Estimates, from a fitted model

For each compound: ML-estimated band-gap energy [eV]; ML-estimated melting point T_m [kelvin]; ML-estimated hardness [GPa]; ML-estimated formation enthalpy [eV/atom]; ML-estimated shear modulus G [GPa]
Ge0.29Sn0.71O2 = 3.86, 1800, 13.0, -1.97, 106
Rb₄SiO₄ = 4.52, 1100, 2.21, -2.29, 13.2
YbTe₀.₉₈Se₀.₀₂ = 1.69, 2000, 1.65, -1.80, 27.5
K₁.₆₈Rb₀.₃₂Zn₃S₄ = 3.59, 1300, 1.47, -1.20, 19.0
Sm₆Rh₃BrO₁₃ = 2.08, 2100, 8.4, -2.86, 57
Ag₄TiS₄ = 1.64, 1100, 1.54, -0.55, 14.5
BiTe₀.₉₄Se₀.₀₆I = 0.45, 810, 0.81, -0.28, 10.4
Al₀.₉₅In₀.₀₅N = 5.43, 2500, 16.7, -1.55, 122
RbTbO2 = 5.03, 2100, 4.18, -2.99, 51
Sr₂CaO₂Cl₂ = 5.74, 1600, 2.22, -3.12, 32.2
ClMg2P = 2.82, 1400, 2.95, -1.38, 31.0
K₂MgSi₃S₈ = 3.99, 1000, 2.23, -1.22, 13.3
O₅S₂Sc₂Sr₃Zn₂ = 3.65, 1800, 5.1, -2.82, 51
La2VCoS6 = 0.26, 1500, 3.43, -1.63, 34.7
K₃PW₃S₁₃ = 2.15, 880, 1.34, -0.77, 8.6
HoTa₂BiSe₈ (I4₁/amd, no. 141) = 0.80, 1400, 2.08, -0.92, 22.5
TmRb₃Se₂.₄S₀.₆ = 2.66, 1200, 0.90, -1.69, 10.4
Ge₀.₃₂TePb₀.₆₈ = 0.38, 960, 0.61, -0.31, 19.8
Cd₂SnS₄ (Pnma, no. 62) = 2.11, 1200, 1.94, -0.65, 19.1
La₄LuAgSe₈ = 1.79, 1700, 2.99, -1.97, 29.2
K₄Hf₂Ge₃O₁₂ = 5.24, 1800, 5.8, -2.62, 46.8
Sb₂Te₂O = 0.63, 810, 1.23, -0.49, 18.3
Cs₃SiMo₃PO₁₅ = 3.07, 1100, 4.14, -2.35, 21.8
Sb₀.₅P₀.₅ = 0.82, 920, 2.39, -0.04, 28.2
Pr₄Yb₂O₉ = 3.79, 2500, 8.2, -3.73, 59
Ba₃MnN₂.₄O₀.₆ = 0.65, 1300, 3.42, -1.16, 21.8
CsCuHfS3 = 1.62, 1400, 2.50, -1.47, 25.0
Fe₂.₂Ga₀.₈O₄ = 1.27, 1700, 8.8, -1.79, 61
Ca4TaBiO = 0.70, 1600, 3.41, -1.29, 36.6
Ge₀.₈₆Sn₀.₁₄O₂ = 4.36, 1400, 12.8, -1.94, 101
Ba2B5HO9.8Se0.2 = 5.43, 1100, 4.21, -2.73, 24.0
HgSb₂H₂F₁₄ (P1̄, no. 2) = 5.00, 420, 1.23, -2.07, 8.0